Surrogate-model predictions

At the ML-predicted HSE06 level, a Bi_Si substitution paired with an extra, interstitial carbon atom in 4H-SiC (P63mc) shows a charge-conserving binding energy for Bi_Si(-1) + C_i(-1) → Bi_Si–C_i(-2) of 0.7 eV.
At the surrogate HSE06 level, substitutional Sr on the Hf site adjacent to interstitial Mn in monoclinic HfO2 shows a neutral-state association energy of 5.15 eV.
At the ML-HSE06 level, a single Cu interstitial in the first coordination shell of Cu at an interstitial site in α-Al2O3 (R-3c) shows a binding energy of the complex formed via Cu_i(-1) + Cu_i(+1) → Cu_i–Cu_i(0) of 1.75 eV.
According to surrogate HSE06, carbon at an oxygen site next to interstitial oxygen in bixbyite In2O3 (Ia-3) has a binding energy with the Fermi level at the conduction band's bottom of 3.56 eV.
At the estimated HSE06 level, the C_N-Mo_Ga pair in wurtzite GaN shows an energy gain upon C_N(-1) + Mo_Ga(+2) → C_N–Mo_Ga(+1) of 1.67 eV.
At the ML-hybrid DFT (HSE06) level, a defect pair of a substitutional Bi atom and a vanadium interstitial in Si shows a binding energy (isolated defects minus complex) for (Bi(Si)-vanadium(i)) (q = 0) from Bi(Si) (q = 0) + vanadium(i) (q = 0) of 0.55 eV.
According to ML-predicted HSE06, the N-on-O substitution in the first coordination shell of the Si-on-O substitution in cassiterite (SnO2) has a binding energy for N_O(0) + Si_O(+5) → N_O–Si_O(+5) of 2.95 eV.
At the surrogate HSE06 level, Ti at a site normally held by La paired with substitutional Ta on the La site at nearest-neighbour distance in hexagonal La2O3 (P-3m1) shows a binding energy (positive if they attract) (Ta_La(0) + Ti_La(-1) → Ta_La–Ti_La(-1)) of 0.42 eV.
At the ML-HSE06 level, a single Ti atom replacing Ga and Si substituting for Ga side by side in zinc-blende GaAs (F-43m) shows a binding energy (positive if they attract) (between neutral defects) of 0 eV.
According to ML-predicted HSE06, an extra, interstitial oxygen atom beside a gallium vacancy in β-Ga2O3 has a binding energy (positive if they attract) (v_Ga(-1) + O_i(0) → v_Ga–O_i(-1)) of 1.95 eV.
According to ML-predicted HSE06, Mo on Al's site next to interstitial Fe in wurtzite AlN (P63mc) has a defect-pair binding energy for Mo_Al(-2) + Fe_i(0) → Mo_Al–Fe_i(-2) of 1.26 eV.
At the ML-estimated HSE06 level, interstitial Be next to interstitial Li in diamond shows a neutral complex dissociation energy of 1.83 eV.
At the ML-estimated HSE06 level, C on Si's site next to C on Si's site in hafnon, HfSiO4 shows a defect-pair binding energy for C_Si(+1) + C_Si(+1) → C_Si–C_Si(+2) of 0.54 eV.
At the estimated HSE06 level, a single N vacancy and the N-on-B substitution side by side in h-BN shows an association energy for N_B(-1) + v_N(-1) → N_B–v_N(-2) of 3.25 eV.